Estimated by a model fitted to DFT

Calculations on the NbN(100) (Fm-3m)/Li2AgSb(100) (F-43m) interface with ML-predicted r2SCAN+rVV10 (remark: this method failed a lab check: work of separation) yield a work of separation of 1.05 J/m^2.
Calculations on Fm-3m ScSb(100) on P4/mmm MnPt(001) with ML-predicted r2SCAN+rVV10 yield a work of separation of 3.14 J/m^2.
Calculations on the Nb3Sn(111) (Pm-3n)/Zr(0001) (P63/mmc) interface with ML-predicted r2SCAN+rVV10 yield a work of separation of 3.49 J/m^2.
With ML-predicted r2SCAN+rVV10, we obtain for the CaCrO4(100) (I41/amd)/HfS2(0001) (P-3m1) interface a work of separation of 0.29 J/m^2.
Calculations on P6/mmm TaB2(0001) on Pnma YFeO3(110) with ML-predicted r2SCAN+rVV10 (remark: this method failed a lab check: work of separation) yield a work of separation of 2.47 J/m^2.
With ML-predicted r2SCAN+rVV10, we obtain for the InTe(100) (Fm-3m)/Mg3Sb2(10-11) (P-3m1) interface (remark: this method failed a lab check: work of separation) a work of separation of 0.55 J/m^2.
Calculations on the Ir(110) (Fm-3m)/NdAlO3(10-14) (R-3c) interface with ML-predicted r2SCAN+rVV10 (remark: this method failed a lab check: work of separation) yield a work of separation of 2.11 J/m^2.
Calculations on the HoHg(110) (Pm-3m)/TaB2(10-11) (P6/mmm) interface with ML-predicted r2SCAN+rVV10 yield a work of separation of 2.48 J/m^2.
With ML-predicted r2SCAN+rVV10, we obtain for Im-3m Fe(110) on Fdd2 Au2O3(110) (remark: this method failed a lab check: work of separation) a work of separation of 4.62 J/m^2.
With ML-predicted r2SCAN+rVV10, we obtain for the MnPt(001) (P4/mmm)/LaTe(100) (Fm-3m) interface a work of separation of 2.02 J/m^2.
Calculations on Pm-3m MgPd(110) on Pm-3m FeNi3(111) with ML-predicted r2SCAN+rVV10 yield a work of separation of 3.36 J/m^2.
Calculations on Fd-3m YPt2(111) on P6/mmm NbB2(0001) with ML-predicted r2SCAN+rVV10 yield a work of separation of 5.06 J/m^2.
Calculations on the YB6(110) (Pm-3m)/MgB7(010) (Imma) interface with ML-predicted r2SCAN+rVV10 (remark: this method failed a lab check: work of separation) yield a work of separation of 3.04 J/m^2.
With ML-predicted r2SCAN+rVV10, we obtain for the Rh(100) (Fm-3m)/W(111) (Im-3m) interface a work of separation of 5.51 J/m^2.
Calculations on C2/m Ni3Sn4(001) on Pmmn CuTe(001) with ML-predicted r2SCAN+rVV10 yield a work of separation of 0.67 J/m^2.
Calculations on Ir(001) on MoO2(−101) with ML-predicted r2SCAN+rVV10 (remark: this method has passed no lab check, and failed one on pairs that react) yield a work of separation of 2.41 J/m^2.
Calculations on the SiC2N4(110) (Pn-3m)/Na2PtO2(001) (Immm) interface with ML-predicted r2SCAN+rVV10 yield a work of separation of 0.42 J/m^2.
Calculations on I-43m Pd16S7(110) on Fm-3m SnF3(110) with ML-predicted r2SCAN+rVV10 (remark: this method failed a lab check: work of separation) yield a work of separation of 0.84 J/m^2.
With ML-predicted r2SCAN+rVV10, we obtain for Pd(111) on TiSi(110) (remark: this method has passed no lab check, and failed one on pairs that react) a work of separation of 3.94 J/m^2.
With ML-predicted r2SCAN+rVV10, we obtain for the ZrB12(100) (Fm-3m)/Ta2C(0001) (P-3m1) interface a work of separation of 4.93 J/m^2.
Calculations on the NbRu(101) (P4/mmm)/SrZnO2(001) (Pnma) interface with ML-predicted r2SCAN+rVV10 (remark: this method failed a lab check: work of separation) yield a work of separation of 2.45 J/m^2.
Calculations on Fd-3m LuRh2(111) on Fm-3m ZrB12(111) with ML-predicted r2SCAN+rVV10 yield a work of separation of 5.89 J/m^2.
Calculations on TiAl(101) on LiTaO3(11−20) with ML-predicted r2SCAN+rVV10 (remark: this method failed a lab check: a work of adhesion's change between two substrates) yield a work of separation of 2.08 J/m^2.
With ML-predicted r2SCAN+rVV10, we obtain for the NaHoS2(0001) (R-3m)/Sr3Ti2O7(001) (I4/mmm) interface a work of separation of 0.64 J/m^2.
With ML-predicted r2SCAN+rVV10, we obtain for the CuSe2(010) (Pnnm)/NaH(100) (Fm-3m) interface (remark: this method failed a lab check: work of separation) a work of separation of 0.36 J/m^2.
With ML-predicted r2SCAN+rVV10, we obtain for the Bi4Se3(0001) (R-3m)/RbLaO2(0001) (R-3m) interface (remark: this method failed a lab check: work of separation) a work of separation of 0.33 J/m^2.
With ML-predicted r2SCAN+rVV10, we obtain for the MgV2O6(001) (C2/m)/ZnO2H2(001) (P212121) interface a work of separation of 0.97 J/m^2.
Calculations on I41md NbP(001) on Aea2 Si2CN4(100) with ML-predicted r2SCAN+rVV10 (remark: this method failed a lab check: work of separation) yield a work of separation of 2.82 J/m^2.
Calculations on the ZrTe(11-20) (P-6m2)/Fe(100) (Im-3m) interface with ML-predicted r2SCAN+rVV10 yield a work of separation of 2.1 J/m^2.
With ML-predicted r2SCAN+rVV10, we obtain for Fm-3m YB12(111) on R-3m Ti8C5(0001) a work of separation of 7.99 J/m^2.
Calculations on Ni(111) on Li3PO4(110) with ML-predicted r2SCAN+rVV10 (remark: this method failed a lab check: a work of adhesion's change between two substrates) yield a work of separation of 0.65 J/m^2.
Calculations on the Ta4AlC3(0001) (P63/mmc)/PdGe(111) (Pnma) interface with ML-predicted r2SCAN+rVV10 yield a work of separation of 3.79 J/m^2.